Surrogate-model predictions

Within surrogate DFT-HSE06, Be on Hf's site next to Mg on Hf's site in monoclinic HfO2 (P21/c) is found to have a binding energy of the complex (energy released on pairing) for Fermi energy at mid-gap of -0.53 eV.
Within ML-DFT-HSE06, a Si substitutional on W complexed with a Si substitutional on W in tungstenite (WS2) (No. 194) is found to have a binding energy of the complex (energy released on pairing) for Fermi energy at mid-gap of 0.09 eV.
Within ML-estimated DFT-HSE06, a lattice vacancy complexed with substitutional Pd in diamond cubic Si (No. 227) is found to have a binding energy of the complex (energy released on pairing) for Pd_Si⁻¹ + V_Si⁻¹ ⇌ (Pd_Si-V_Si)⁻² of 3.11 eV.
Within ML-predicted DFT-HSE06, an Y substitutional on Al complexed with a Si substitutional on O in alpha-Al2O3 is found to have a binding energy of the complex (energy released on pairing) for Si_O⁺⁴ + Y_Al⁰ ⇌ (Si_O-Y_Al)⁺⁴ of 1.22 eV.
Within ML-predicted DFT-HSE06, a S substitutional on N complexed with a Hf substitutional on Si in β-Si3N4 is found to have a binding energy of the complex (energy released on pairing) for Fermi energy at the conduction band edge of -0.03 eV.
O on Ge's site next to Sn on Ge's site in zinc-blende SiGe (F-43m) (an ordered alloy) was studied in ML-estimated DFT-HSE06 (remark: shallow levels aren't counted), where its (+1/0) defect level below the bottom of the conduction band equals 0.8 eV.
Within estimated DFT-HSE06, Ta on Al's site next to a vacancy of Al in wurtzite AlN (P63mc) is found to have a binding energy of the complex (energy released on pairing) for Ta_Al⁺² + V_Al⁻² ⇌ (Ta_Al-V_Al)⁰ of 2.82 eV.
Within ML-predicted DFT-HSE06, a Ga substitutional on O complexed with a Ba substitutional on Si in α-quartz SiO2 (No. 154) (remark: shallow levels aren't counted) is found to have a (+3/+2) defect level above the top of the valence band of 1.43 eV.
Sc on Ge's site next to interstitial Cr in alpha-quartz GeO2 (P3121) was studied in ML-predicted DFT-HSE06 (remark: shallow levels aren't counted), where its (0/-1) defect level above the top of the valence band equals 4.9 eV.
A Fe interstitial defect complexed with a vacancy on the O sublattice in monoclinic ZrO2 (No. 14) was studied in surrogate DFT-HSE06, where its binding energy of the complex (energy released on pairing) for V_O⁻¹ + Fe_i⁻¹ ⇌ (V_O-Fe_i)⁻² equals 1.16 eV.
Within estimated DFT-HSE06, a Mn interstitial defect complexed with a Be substitutional on Hf in zircon-type HfSiO4 is found to have a binding energy of the complex (energy released on pairing) for neutral pair from neutral constituents of 8.56 eV.
A H interstitial defect complexed with a Be interstitial defect in beta-Ga2O3 (No. 12) was studied in ML-predicted DFT-HSE06 (remark: shallow levels aren't counted), where its (+3/+1) defect level above the top of the valence band equals 3.56 eV.
A Ca substitutional on Ga complexed with a C substitutional on N in wurtzite GaN was studied in estimated DFT-HSE06, where its binding energy of the complex (energy released on pairing) for C_N⁻¹ + Ca_Ga⁻¹ ⇌ (C_N-Ca_Ga)⁻² equals -1.16 eV.
Zn on Al's site next to interstitial C in zinc-blende AlAs (F-43m) was studied in estimated DFT-HSE06 (remark: shallow levels aren't counted), where its (-1/-2) defect level above the top of the valence band equals 1.93 eV.
A Sb substitutional on C complexed with an O substitutional on C in 4H-SiC was studied in estimated DFT-HSE06, where its binding energy of the complex (energy released on pairing) for neutral pair from neutral constituents equals 1.38 eV.
Within ML-DFT-HSE06, a F substitutional on N complexed with a Ca substitutional on B in BN (No. 216) is found to have a binding energy of the complex (energy released on pairing) for neutral pair from neutral constituents of 5.88 eV.
Within ML-estimated DFT-HSE06, a W substitutional on Ga complexed with a Ga antisite on the As site in zincblende GaAs (No. 216) is found to have a binding energy of the complex (energy released on pairing) for neutral pair from neutral constituents of 2.37 eV.
Within estimated DFT-HSE06, a Nb substitutional on Ca complexed with a Ge substitutional on Ca in CaF2 (No. 225) is found to have a binding energy of the complex (energy released on pairing) for Ge_Ca⁻¹ + Nb_Ca⁰ ⇌ (Ge_Ca-Nb_Ca)⁻¹ of 1.56 eV.
Within estimated DFT-HSE06, a Ga substitutional on Hf complexed with a Be substitutional on Zr in ordered Hf0.5Zr0.5O2 (No. 7) (alloy with ordered site occupancy) is found to have a binding energy of the complex (energy released on pairing) for Be_Zr⁰ + Ga_Hf⁻¹ ⇌ (Be_Zr-Ga_Hf)⁻¹ of 0.9 eV.
Hf hopping between interstitial positions in diamond-cubic Ge (net charge +4) was studied in estimated DFT-r2SCAN, where its migration barrier equals 1.46 eV.
Within ML-DFT-HSE06, a Li interstitial defect complexed with a Ge substitutional on Zn in zincite (ZnO) (remark: shallow levels aren't counted) is found to have a (+3/+1) defect level above the top of the valence band of 1.89 eV.
A H interstitial defect complexed with a P substitutional on Ga in CuAu-I ordered In0.5Ga0.5As (No. 115) (alloy with ordered site occupancy) was studied in ML-predicted DFT-HSE06, where its binding energy of the complex (energy released on pairing) for P_Ga⁰ + H_i⁺¹ ⇌ (P_Ga-H_i)⁺¹ equals 0.97 eV.
Within surrogate DFT-HSE06, a H interstitial defect complexed with a N substitutional on Sb in GaSb-I is found to have a binding energy of the complex (energy released on pairing) for N_Sb⁰ + H_i⁻¹ ⇌ (N_Sb-H_i)⁻¹ of 1.27 eV.
Within ML-predicted DFT-HSE06, a H interstitial defect complexed with a B substitutional on Zn in sphalerite (ZnS) is found to have a binding energy of the complex (energy released on pairing) for Fermi energy at mid-gap of 0.57 eV.